None of the values below was calculated or measured; each is a machine-learned estimate of what the named method would yield. Some random noise has been added.

The entry for Be occupying one Si site at an interface site in the Bi/Si(100) stack (remark: an idealized interface) records the ML-predicted DFT (r2SCAN) best-site segregation energy as about -1.4 eV.
In this work, the segregation energy (negative when the best interface site is more stable than a site inside the semiconductor) for the a-Hf₀.₆Mg₀.₄O₁.₆/Si(100) heterointerface hosting a single W interstitial (remark: an idealized interface; a learned potential made the glass) at the ML-predicted DFT (r2SCAN) level is about 0.4 eV.
Question: For Zn occupying one Si site at the junction of NbGe₂ and Si(110) (remark: an idealized interface), what is the segregation energy (best interface site versus semiconductor bulk, negative values favour pile-up) in ML-predicted DFT (r2SCAN)? Answer: -2.0 eV.
Note that the ML-predicted DFT (r2SCAN) energy of segregation (dopant at the optimal interface site minus dopant in the semiconductor) for one B atom in place of a host Si atom at the junction of TiPdGe (relaxed from COD 8102974) and Si(100) (remark: an idealized interface) is -0.85 eV.
With the ML-predicted DFT (r2SCAN) functional, the bulk-to-interface transfer energy (dopant energy at the best interface site minus that in the semiconductor) for substitutional In placed at the LaB₆-on-Si(111) interface (remark: an idealized interface) works out to -1.9 eV.
This section concerns the a-Ta₀.₆Si₀.₄O₂.₃/Si(100) interface with Ga on the Si sublattice (remark: an idealized interface; a learned potential made the glass), whose segregation energy (final minus initial energy as the dopant leaves the semiconductor interior for the best interface site) in ML-predicted DFT (r2SCAN) is 0.2 eV.
